These notes report only estimates from a machine-learned model of what the named methods would give, not calculations or measurements. Some random noise has been added.

Turning to a pair made of the B interstitial and substitutional Ca on the Y site (B_i–Ca_Y) in C-type yttrium sesquioxide, the ML-estimated HSE06 association energy for neutral pair from neutral constituents (energy cost of separating the pair) amounts to 5.5 eV.
The entry for a Co-on-Ge substitution next to Cu in an interstitial position (Co_Ge–Cu_i) in α-quartz GeO2 (P3_121) records the ML-estimated HSE06 complex binding energy (positive means attraction) for neutral defects as 4.2 eV.
With exchange and correlation described by ML-estimated HSE06, the neutral-pair binding energy for O on the S sublattice and one Zn atom in place of a host Mo atom on neighbouring sites in monolayer MoS<sub>2</sub> is 0.2 eV.
Within ML-estimated HSE06, the pair binding energy for a single W adatom and an extra Sc atom on the monolayer in adjacent positions in the monolayer MoS<sub>2</sub> lattice (remark: all defects neutral) comes to 2.29 eV.
For a vacancy of P next to interstitial Mn in zinc-blende GaP (F-43m), the ML-estimated HSE06 complex binding energy (energy cost of separating the pair) for neutral pair from neutral constituents is 2.57 eV.
This section concerns O-site Se neighboring Mn at an interstitial site in rhombohedral perovskite lanthanum aluminate, whose pair binding energy (neutral defects, isolated defects minus complex) in ML-estimated HSE06 is 0.19 eV.
As for the Re–Zn complex (Re_{W}–Zn_{i}) in 2H-WS2 (P63/mmc), the binding energy of the complex for neutral defects (> 0 is attractive) with ML-estimated HSE06 comes out at 1.3 eV.
Checked the ML-estimated HSE06 E$_{bind}$ for neutral pair from neutral constituents (energy released on pairing) for $\mathrm{Fe_{Zn}}$–$\mathrm{Te_{O}}$ in B4 ZnO and got about 0.3 eV.
Property: binding energy of the complex (energy cost of separating the pair) for neutral defects; system: the S–Si complex (SO–SiO) in A-La₂O₃; ML-estimated HSE06 value: -1.0 eV.
